Estimates, from a fitted model

For each compound: ML-estimated a-axis lattice constant [Å]; ML-estimated Young's modulus E [gigapascals]; ML-estimated formation enthalpy [eV/atom]; ML-estimated indentation hardness [GPa]
cubic Yb₂Te₂O₇ (Fd3̄m): 9.80, 121, -2.41, 6.2
hexagonal Ni₃CeS₂ (P6/mmm): 5.647, 144, -1.00, 4.81
Dy2Fe14Co3 (R-3m): 5.796, 159, -0.07, 5.2
Ba3Fe2Ge3O12 (Ia-3d): 11.05, 117, -2.40, 7.1
cubic BaSc₂S₄ (Fd3̄m): 9.70, 91, -2.30, 3.64
cubic Fe₄Ta₁₂Pr (Im3̄): 7.29, 204, -0.04, 9.7
tetragonal TbBrO (P4/nmm): 3.904, 70, -3.27, 2.77
Ti6Mo6Co (Fd-3m): 6.63, 150, -0.14, 6.6